# Surrogate-model predictions for materials that may not exist

Compound	Functional	Remark	Formation energy [eV/atom]
Bi69H26Al5 glass (ρ = 2.564 g/cm³)	ML-r²SCAN+rVV10	a learned potential made the glass	0.17
amorphous Zn45Ag36Ga19 oxide	ML-r²SCAN+rVV10	a learned potential made the glass	-1.33
amorphous Ti52Si21Ni19Nb8 oxide	ML-r²SCAN+rVV10	a learned potential made the glass	-2.96
Ge39Te11Se50 glass	ML-r²SCAN+rVV10	a learned potential made the glass	-0.12
85.1HfO2-8P2O5-6.9Ta2O5 glass (mol%)	ML-r²SCAN+rVV10	a learned potential made the glass	-3.44
55WO3-27BaO-18SiO2 glass (mol%)	ML-r²SCAN+rVV10	a learned potential made the glass	-2.66
Si0.74Y0.26O0.935N0.623 glass	ML-r²SCAN+rVV10	a learned potential made the glass	-2.39
non-crystalline Ni69Mg24Bi7	ML-r²SCAN	a learned potential made the glass	0.01